* Sc3InGa3As3P4 [P-1]: ML-r²SCAN bulk modulus K 79 GPa
* Zn2Sn2Ge3 [P2, No. 3]: ML-r²SCAN bulk modulus K 60 GPa
* SbGaTe [I4mm, No. 107]: ML-r²SCAN+rVV10 bulk modulus K 36.5 GPa
* Ca2GeH2 [I4/mmm, No. 139]: ML-r²SCAN bulk modulus K 44.9 GPa
* LaAgO3 [Pbcm, No. 57]: ML-r²SCAN bulk modulus K 111 GPa
* ZnCrO4 [P-1, No. 2]: ML-r²SCAN+U+rVV10 bulk modulus K 70 GPa
* Nb2ZrZnPd [Cmcm, No. 63]: ML-r²SCAN bulk modulus K 155 GPa
* Ag4HfSe4 [I-42m]: ML-r²SCAN+rVV10 bulk modulus K 49.9 GPa
* Gd3YHf3O11 [P1, No. 1]: ML-r²SCAN bulk modulus K 165 GPa
* Ni4Ge3Te [P4/mmm, No. 123]: ML-r²SCAN bulk modulus K 109 GPa
* Ba3Al9Ni3Pd [P4mm, No. 99]: ML-r²SCAN bulk modulus K 54 GPa
* Sr5Rh2Ag [I4/mcm]: ML-r²SCAN bulk modulus K 30.4 GPa